Approximate values from a learned model (not simulated directly)

| Compound | Space group | Case | Method | Remark | E_form at the VBM (q = 0) [eV] |
|---|---|---|---|---|---|
| Ag2HgSnTe3S | #8 | interstitial H atom, at the defect's most favorable μ limit | ML-r2SCAN+rVV10 with HSE06 band edges | further charges may be stable | 1.4 |
| strontium yttrium oxide | #62 | Eu at the Y position, at the defect's most favorable μ limit | ML-r2SCAN with HSE06 band edges | further charges may be stable | 0.2 |
| Au3NbTe4 | #215 | vanadium at the Nb position, at the defect's most favorable μ limit | ML-r2SCAN+rVV10 with HSE06 band edges | further charges may be stable | 0.6 |
| La3CuSiS7 | #173 | interstitial H atom, at the defect's most favorable μ limit | ML-r2SCAN with HSE06 band edges | further charges may be stable | 2.2 |
| SrSnAs2 | I-42d | Al on Sr's site, in the growth that favours it most | ML-r2SCAN with HSE06 band edges | further charges may be stable | 1.8 |
| CsNa2YSi6O15 | #74 | Cs antisite on the Na site, at the defect's most favorable μ limit | ML-r2SCAN with HSE06 band edges | further charges may be stable | 1.0 |
| ordered Mg0.25Cd0.75S | #215 | Ca at the Mg position, at the defect's most favorable μ limit | ML-r2SCAN+rVV10 with HSE06 band edges | further charges may be stable | 0.6 |
| Ag2ZnSiS4 | #7 | Er at the Ag position, at the defect's most favorable μ limit | ML-r2SCAN with HSE06 band edges | further charges may be stable | 3.7 |